Q: What does ML-r2SCAN shifted to the HSE06 gap give for LiBiHgF6 in P-31c?
A: The refractive index at 589 nm (across c) is 1.73.

Q: What does ML-r2SCAN shifted to the HSE06 gap give for SrTi(SeO₄)₃ in #161?
A: The refractive index at 589 nm (across c) is 1.78.

Task: estimate the ML-r2SCAN+rVV10 shifted to the HSE06 gap result for Ba2Ag2AsP in P-6m2.
Answer: refractive index at 589 nm (across c) 4.46

Task: estimate the ML-r2SCAN+U shifted to the HSE06 gap result for Ca₃In₂(SO₃)₆ in #150.
Answer: refractive index at 589 nm (across c) 1.72

Q: What does ML-r2SCAN shifted to the HSE06 gap give for F3RbOs2O8 in P-3m1?
A: The refractive index at 589 nm (across c) is 1.96.

Task: estimate the ML-r2SCAN+rVV10 shifted to the HSE06 gap result for Cs2PbIBrCl2 in I4mm.
Answer: refractive index at 589 nm (across c) 1.96

Task: estimate the ML-r2SCAN shifted to the HSE06 gap result for CsNa₂BN₂ in #139.
Answer: refractive index at 589 nm (across c) 1.85

Task: estimate the ML-r2SCAN shifted to the HSE06 gap result for K2SrBe2Br8 in R-3m.
Answer: refractive index at 589 nm (across c) 1.77